## AgBS2 in I-42d
ML-DFT (r2SCAN) results
remark: without LO-TO splitting
highest Γ-point phonon frequency: 651 cm⁻¹

## Nd2Mn2O7 in P-1
ML-hybrid DFT (HSE06) results
remark: without LO-TO splitting
highest Γ-point phonon frequency: 740 cm⁻¹

## NiSbO(PO4) in C2/c
ML-r²SCAN+U results
remark: without LO-TO splitting
highest Γ-point phonon frequency: 1102 cm⁻¹

## V6FeO8 in Fm-3m
ML-r²SCAN+U results
remark: without LO-TO splitting
highest Γ-point phonon frequency: 555 cm⁻¹